These calculated values have been blurred a little, so none is exact

{"formula": "monoclinic HfO2", "case": "Al on Hf's site next to a vacancy of O", "xc": "approximate HSE06", "depth of the +2/+1 level below the CBM [eV]": 5.13}